At the ML-r²SCAN level, LaTiIn3O8 (#2) shows an average phonon wavenumber of 326 1/cm.
According to ML-r²SCAN, GdZr2O2 (#139) has a ρ of 7.66 g/cc.